ML-r²SCAN+rVV10 gives Rb3GeSe3 in Pnnm (at 300 K) an isotopically pure lattice thermal conductivity of 0.46 W/(m K).
ML-r²SCAN+rVV10 predicts that CuSe2SnTeY in Cm, monoclinic (at 300 K) has an isotopically pure lattice thermal conductivity of 0.88 W/(m K).
ML-r2SCAN predicts that alpha-CuNaO4P (at 300 K) has an isotopically pure lattice thermal conductivity of 1.85 W/(m K).
ML-r2SCAN predicts that Ca3O12Ti2ZnZr2 in P42, tetragonal (at 300 K) has an isotopically pure lattice thermal conductivity of 2.66 W/(m K).
ML-r²SCAN+rVV10 predicts that Cu2K2Te4Ti in P-42m, tetragonal has a mean lattice thermal conductivity with one isotope of each element at 300 K by the Boltzmann equation in r2SCAN of 1.18 W/(m K).
ML-r²SCAN+rVV10 gives CsRb32Na7Sn8P24 in P21/c a mean lattice thermal conductivity with one isotope of each element at 300 K by the Boltzmann equation in r2SCAN of 0.40 W/(m K).
ML-r²SCAN+rVV10 gives BaMgMnTe3 in Pnma, orthorhombic (at 300 K) an isotopically pure lattice thermal conductivity of 0.91 W/(m K).
ML-r2SCAN gives Cs2Cu4Ge4KSe12Tl in P4cc, tetragonal (temperature: 300) a mean lattice thermal conductivity with one isotope of each element at 300 K by the Boltzmann equation in r2SCAN of 0.288 W/(m K).
ML-r2SCAN gives S2SeY2 in Pnma, orthorhombic (temperature: 300) a mean lattice thermal conductivity with one isotope of each element at 300 K by the Boltzmann equation in r2SCAN of 2.75 W/(m K).
ML-r2SCAN predicts that AcH10Ir3Sc2 in P-1, triclinic (at 300 K) has an isotopically pure lattice thermal conductivity of 2.86 W/(m K).
ML-r2SCAN predicts that Ga2GeMgN4 in Pmn21, orthorhombic has a mean lattice thermal conductivity with one isotope of each element at 300 K by the Boltzmann equation in r2SCAN of 95 W/(m K).
ML-r²SCAN+rVV10 predicts that Ca6Sc3Ag3Se8S4 in C2 (at 300 K) has an isotopically pure lattice thermal conductivity of 1.04 W/(m K).
ML-r2SCAN gives Ge2O7Sc2 in P21/m, monoclinic a mean lattice thermal conductivity with one isotope of each element at 300 K by the Boltzmann equation in r2SCAN of 5.9 W/(m K).
ML-r2SCAN gives Ni2O10ScSe2 in Pccn, orthorhombic (at 300 K) an isotopically pure lattice thermal conductivity of 2.84 W/(m K).
ML-r2SCAN gives As4HgMgSi2 in I-4, tetragonal (at 300 K) an isotopically pure lattice thermal conductivity of 3.6 W/(m K).
ML-r2SCAN predicts that AsBO6Ru in P42nm, tetragonal (at 300 K) has an isotopically pure lattice thermal conductivity of 28.3 W/(m K).
ML-r²SCAN+U predicts that AsGaO3 in Cm, monoclinic (at 300 K) has an isotopically pure lattice thermal conductivity of 7.9 W/(m K).
ML-r2SCAN gives BCNa in P63/mmc, hexagonal (at 300 K) an isotopically pure lattice thermal conductivity of 96 W/(m K).
ML-r²SCAN+rVV10 gives CrMn2S2Te in Ibam, orthorhombic a mean lattice thermal conductivity with one isotope of each element at 300 K by the Boltzmann equation in r2SCAN of 3.10 W/(m K).
ML-r2SCAN gives MoN4Ra3 in Pbca, orthorhombic (at 300 K) an isotopically pure lattice thermal conductivity of 0.89 W/(m K).
ML-r2SCAN predicts that Li5Tm4Si4O16I in I-4 (at 300 K) has an isotopically pure lattice thermal conductivity of 2.41 W/(m K).
ML-r2SCAN gives BaRh4S8 in C2/m (temperature: 300) a mean lattice thermal conductivity with one isotope of each element at 300 K by the Boltzmann equation in r2SCAN of 6.4 W/(m K).
ML-r2SCAN gives H6C7O in I4/m (at 300 K) an isotopically pure lattice thermal conductivity of 2.62 W/(m K).
ML-r2SCAN gives GeHf8O32Sn7 in Fmmm, orthorhombic (at 300 K) an isotopically pure lattice thermal conductivity of 12.7 W/(m K).
ML-r²SCAN+rVV10 predicts that SSi in Aea2, orthorhombic has a mean lattice thermal conductivity with one isotope of each element at 300 K by the Boltzmann equation in r2SCAN of 10.9 W/(m K).
ML-r2SCAN gives Cu3MoO12Po2Ti in R3m, rhombohedral a mean lattice thermal conductivity with one isotope of each element at 300 K by the Boltzmann equation in r2SCAN of 1.69 W/(m K).
ML-r2SCAN predicts that As3Mg4Na in P4/mmm, tetragonal (temperature: 300) has a mean lattice thermal conductivity with one isotope of each element at 300 K by the Boltzmann equation in r2SCAN of 1.89 W/(m K).
ML-r²SCAN+rVV10 predicts that CdCs2GeSe4 in I-42m, tetragonal (at 300 K) has an isotopically pure lattice thermal conductivity of 1.10 W/(m K).
ML-r2SCAN predicts that AlFr4O11Ta3 in I4/m, tetragonal (at 300 K) has an isotopically pure lattice thermal conductivity of 1.13 W/(m K).
ML-r2SCAN predicts that Sr22CaHf3O29 in P2 (at 300 K) has an isotopically pure lattice thermal conductivity of 4.1 W/(m K).
ML-r2SCAN gives CaCeO3 in R-3, rhombohedral (temperature: 300) a mean lattice thermal conductivity with one isotope of each element at 300 K by the Boltzmann equation in r2SCAN of 6.7 W/(m K).
ML-r2SCAN predicts that Cd4MgO5 in R3m has a mean lattice thermal conductivity with one isotope of each element at 300 K by the Boltzmann equation in r2SCAN of 8.5 W/(m K).